Estimated by a model fitted to DFT

At the surrogate r²SCAN level, Mg migration by the vacancy mechanism in ZrO2 [P42/nmc] (tetragonal, on Zr's site, paired with a vacancy of Zr, charge -6) shows a migration barrier of 2.6 eV.
At the surrogate HSE06 level, Fe on Hf's site next to Ta on Hf's site in monoclinic HfO2 [P21/c] shows a pairing energy for EF at the CBM (energy released on pairing) of -0.25 eV.
At the ML-HSE06 level, the (Al_{Ge}–Ni_{i}) defect complex in hexagonal germanium dioxide shows a pairing energy for Al_{Ge}^{-1} + Ni_{i}^{+2} ⇌ (Al_{Ge}–Ni_{i})^{+1} (energy released on pairing) of 2.23 eV.
At the ML-predicted HSE06 level, the (Te_{Ge}–Fe_{i}) defect complex in germanium-I shows a pairing energy for Te_{Ge}^{+2} + Fe_{i}^{0} + e⁻ ⇌ (Te_{Ge}–Fe_{i})^{+1} (energy released on pairing) of 0.17 eV.
At the ML-estimated HSE06 level, Cd on Al's site next to a vacancy of Al in alpha-Al2O3 [R-3c] shows a pairing energy for Cd_{Al}^{-1} + V_{Al}^{-3} ⇌ (Cd_{Al}–V_{Al})^{-4} (energy released on pairing) of -0.94 eV.
According to estimated HSE06, La on Ga's site next to Nb on Ga's site in β-Ga2O3 [C2/m] has a pairing energy for Fermi level at the host's own trapped hole's level (energy released on pairing) of -0.07 eV.
According to estimated HSE06, Na on Si's site next to P on C's site in 4H-SiC [P63mc] has a pairing energy for EF at the VBM (energy released on pairing) of 0.32 eV.
According to surrogate HSE06, the (Cl_{O}–H_{i}) defect complex in hafnon (hafnium silicate) has a pairing energy for EF at the VBM (energy released on pairing) of -0.09 eV.
At the estimated HSE06 level, the (Ag_{Si}–S_{Si}) defect complex in zinc-blende Si0.5Ge0.5 (ordered mixed crystal) (remark: shallow levels aren't counted) shows a trap level Et − Ev (0/-1) of 0.84 eV.
According to surrogate HSE06, B on Zn's site next to Ca on Ga's site in InGaZnO4 [P2/m] (an ordered alloy) has a pairing energy for EF at the CBM (energy released on pairing) of 0.72 eV.
At the estimated HSE06 level, a pair made of substitutional Ga on the S site and the vanadium interstitial in zinc-blende ZnS (remark: shallow levels aren't counted) shows a trap level Et − Ev (+3/+2) of 0.05 eV.
According to ML-HSE06, a pair made of substitutional Ta on the W site and the vanadium interstitial in 2H-tungsten disulfide [P6_3/mmc] (remark: shallow levels aren't counted) has a trap level Et − Ev (+1/0) of 1.1 eV.
At the estimated HSE06 level, the (In_{Ga}–Sn_{Ga}) defect complex in wurtzite gallium nitride shows a pairing energy for neutral defects (energy released on pairing) of -0.02 eV.
At the surrogate HSE06 level, the (Br_{O}–P_{Si}) defect complex in quartz (silica) [P3_221] shows a pairing energy for neutral defects (energy released on pairing) of 3.68 eV.
According to ML-HSE06, the (Be_{C}–Ni_{i}) defect complex in diamond (carbon) (remark: shallow levels aren't counted) has a trap level Et − Ev (+1/0) of 0.89 eV.
At the ML-predicted r²SCAN level, V_{F}-mediated Ga_{F} diffusion in fluorite-type calcium fluoride (charge state +5) shows a migration barrier of 2.48 eV.